Surrogate-model predictions

monoclinic HfO2 (P21/c), Ag on Hf's site next to Ti on Hf's site / estimated HSE06 / binding energy of the complex (positive if bound) for (Ag_{Hf}-Ti_{Hf})⁻³ formed from Ag_{Hf}⁻³ + Ti_{Hf}⁰: 0.42 eV
anatase (TiO2), As-for-O substitution next to a W-for-Ti substitution / estimated HSE06 / binding energy of the complex (positive if bound) for (As_{O}-W_{Ti})⁺⁸ formed from As_{O}⁺⁶ + W_{Ti}⁺²: -1.1 eV
4H-SiC (P63mc), Bi on Si's site next to Se on C's site / ML-estimated HSE06 / binding energy of the complex (positive if bound) for (Bi_{Si}-Se_{C})⁰ formed from Bi_{Si}⁻¹ + Se_{C}⁺¹: 1.14 eV
diamond-cubic Ge (Fd-3m), Bi on Ge's site next to Te on Ge's site / ML-HSE06 / binding energy of the complex (positive if bound) for (Bi_{Ge}-Te_{Ge})⁺³ formed from Bi_{Ge}⁺¹ + Te_{Ge}⁺²: -0.69 eV
wurtzite GaN, C-for-Ga substitution next to an I-for-N substitution / ML-estimated HSE06 / binding energy of the complex (positive if bound) for (C_{Ga}-I_{N})⁺¹ formed from C_{Ga}⁺¹ + I_{N}⁰: 2.11 eV
h-BN (P63/mmc), Li on B's site next to interstitial K / surrogate HSE06 / binding energy of the complex (positive if bound) for (Li_{B}-K_{i})⁰ formed from Li_{B}⁻¹ + K_{i}⁺¹: 2.69 eV
cassiterite (SnO2), B-for-Sn substitution next to an In-for-Sn substitution / ML-HSE06 / binding energy of the complex (positive if bound) for EF at the VBM: 0.79 eV
HfZrO4 (Pc, #7), As-for-O substitution next to a La-for-Zr substitution, atomically ordered alloy / ML-predicted HSE06 / binding energy of the complex (positive if bound) for (As_{O}-La_{Zr})⁻² formed from As_{O}⁻¹ + La_{Zr}⁻¹: -0.07 eV
diamond cubic Si (Fd-3m, #227), Pt at a substitutional site next to interstitial Co / ML-estimated HSE06 / binding energy of the complex (positive if bound) for (Pt_{Si}-Co_{i})⁺¹ formed from Pt_{Si}⁰ + Co_{i}⁺¹: 0.63 eV
α-quartz SiO2, Si vacancy defect next to interstitial F / ML-predicted HSE06 / binding energy of the complex (positive if bound) for (Vac_{Si}-F_{i})⁻³ formed from Vac_{Si}⁻² + F_{i}⁻¹: 0.16 eV
alpha-quartz GeO2 (P3121), Cu on Ge's site next to Zr on Ge's site / surrogate HSE06 / binding energy of the complex (positive if bound) for Fermi level at the host's own trapped hole's level: 0.51 eV
2H-MoS2 (P63/mmc, #194), C-for-Mo substitution next to interstitial Li / estimated HSE06 / binding energy of the complex (positive if bound) for neutral defects: 1.9 eV
diamond (C), Ge at a substitutional site next to interstitial N / ML-HSE06 / binding energy of the complex (positive if bound) for EF at the VBM: 0.53 eV
alpha-Al2O3 (R-3c, #167), Cl-for-O substitution next to a Mn-for-Al substitution / ML-predicted HSE06 / binding energy of the complex (positive if bound) for EF at midgap: 0.96 eV
MgO (Fm-3m, #225), F-for-O substitution next to an Y-for-Mg substitution / surrogate HSE06 / binding energy of the complex (positive if bound) for EF at the CBM: 0.78 eV
cubic Y2O3 (Ia-3), N on O's site next to N on O's site / estimated HSE06 / binding energy of the complex (positive if bound) for neutral defects: 0.96 eV